Estimated by a model fitted to DFT

spinel Co₃O₄(110) deposited on monoclinic BiScO₃(010) | estimated r2SCAN+rVV10 | work of separation 1.84 J/m²
Na(110) on B2O3(01−11) (trigonal boria structure) | estimated r2SCAN+rVV10 (remark: this method failed a lab check: a work of adhesion's change between two substrates) | work of separation 0.46 J/m²